Estimates from a network trained on simulations for real and hypothetical materials:

Formula; Method; Remark; Density [g/cm³]
amorphous Mo54Hf32Ta14 oxide; ML-r2SCAN+rVV10; a learned potential made the glass; 6.15